Surrogate-model predictions

sapphire (Al2O3), (Ni_i–Hf_Al) defect complex by ML-estimated HSE06 (remark: shallow levels aren't counted) → (+2/+1) CTL above the VBM 3.55 eV
3C-CSi, diffusion of Si-site In via Si vacancies, charge state +1 by ML-predicted r2SCAN → migration barrier 7.05 eV
cubic InP (F-43m), (P_i–Re_In) defect complex by estimated HSE06 → binding energy of the complex for Fermi level at the conduction band minimum (positive = bound) 1.35 eV
α-quartz GeO2, C diffusing interstitially, charge state 0 by ML-HSE06 → migration barrier 2.17 eV
wurtzite GaN (P63mc), (Mn_i–P_N) defect complex by ML-estimated HSE06 → binding energy of the complex for Fermi level at the conduction band minimum (positive = bound) 0.21 eV
diamond-cubic C, Ag diffusing interstitially, charge state +1 by surrogate r2SCAN → migration barrier 2.9 eV
monoclinic HfO2, Se diffusing interstitially, charge state 0 by ML-predicted HSE06 → migration barrier 2 eV
HfO4Zr (Pc), (Ca_Zr–Al_Zr) defect complex, an ordered alloy by surrogate HSE06 → binding energy of the complex for (Al_Zr–Ca_Zr)[+1] from Al_Zr[+1] + Ca_Zr[0] (positive = bound) 1.39 eV
GaInO4Zn (P2/m), (Mn_i–As_Zn) defect complex, an ordered alloy by estimated HSE06 (remark: shallow levels aren't counted) → (+5/+4) CTL above the VBM 1.09 eV
bixbyite O3Sc2, (Cu_Sc–B_Sc) defect complex by estimated HSE06 → binding energy of the complex for Fermi level at the conduction band minimum (positive = bound) -0.07 eV
wurtzite BeO, (Na_i–Ca_Be) defect complex by ML-predicted HSE06 → binding energy of the complex for (Ca_Be–Na_i)[−3] from Ca_Be[−2] + Na_i[−1] (positive = bound) 0.8 eV
wurtzite OZn, Si diffusing interstitially, charge state 0 by ML-estimated HSE06 → migration barrier 0.98 eV
zinc-blende TeZn, diffusion of Zn-site W via Zn vacancies, charge state -2 by surrogate r2SCAN → migration barrier 1.63 eV
alpha-quartz O2Si (P3221), (Ba_Si–Al_Si) defect complex by estimated HSE06 (remark: shallow levels aren't counted) → (+2/+1) CTL above the VBM 0.22 eV
CuAu-type As2GaIn, (P_In–F_As) defect complex, an ordered alloy by ML-HSE06 (remark: shallow levels aren't counted) → (+2/+1) CTL below the CBM 0.25 eV
rutile O2Ti, (Na_i–Y_Ti) defect complex by ML-predicted HSE06 (remark: shallow levels aren't counted) → (+2/0) CTL above the VBM 0.37 eV